ML estimates for known or invented materials (not calculations):

## rhombohedral As [R-3m, #166], dilute In impurity
ML-r²SCAN+rVV10 results
ΔH_sol (elemental solute reference): 0.38 eV

## alpha-Cr, dilute Te impurity
ML-r2SCAN results
ΔH_sol (elemental solute reference): 2.24 eV

## hexagonal Zr [P6_3/mmc, #194], dilute In impurity
ML-r2SCAN results
ΔH_sol (elemental solute reference): -0.91 eV

## fcc Sn, dilute Cu impurity
ML-r2SCAN results
ΔH_sol (elemental solute reference): 0.79 eV